ML-r²SCAN+rVV10 predicts that α-beryllium dibromide (remark: without LO-TO splitting) has a highest zone-center phonon frequency of 590 cm⁻¹.

ML-r²SCAN+U predicts that Li₂NiHfO₄ (P2/m) (remark: without LO-TO splitting) has a highest zone-center phonon frequency of 654 cm⁻¹.

ML-r²SCAN+rVV10 gives TaSn₄ (P4/ncc) (remark: without LO-TO splitting) a highest zone-center phonon frequency of 192 cm⁻¹.

ML-r²SCAN+rVV10 predicts that Sr₄TeS₃ (C2/m) (remark: without LO-TO splitting) has a highest zone-center phonon frequency of 237 cm⁻¹.

ML-r²SCAN predicts that Li₈TiO₆ (R-3) (remark: without LO-TO splitting) has a highest zone-center phonon frequency of 682 cm⁻¹.

ML-r²SCANh predicts that H₂₁C₂₂N₅O₅ (R-3c) (remark: without LO-TO splitting) has a highest zone-center phonon frequency of 3393 cm⁻¹.

ML-r²SCAN0 gives K₄Tb₂Ti₂In₈O₂₁ (P-1) (remark: without LO-TO splitting) a highest zone-center phonon frequency of 717 cm⁻¹.

ML-r²SCAN gives CaAgMoF₆ (P4₂nm) (remark: without LO-TO splitting) a highest zone-center phonon frequency of 531 cm⁻¹.

ML-r²SCAN+U predicts that La₂YZnRhWO₁₀ (P2) (remark: without LO-TO splitting) has a highest zone-center phonon frequency of 774 cm⁻¹.

ML-r²SCAN gives NaLiAl₂B₈C₈ (P4/m) (remark: without LO-TO splitting) a highest zone-center phonon frequency of 1294 cm⁻¹.

ML-r²SCAN gives C₁₃H₉ClFNO (Cc) (remark: without LO-TO splitting) a highest zone-center phonon frequency of 3169 cm⁻¹.

ML-r²SCAN gives Nb2Te3 (P6322) (remark: without LO-TO splitting) a highest zone-center phonon frequency of 242 cm⁻¹.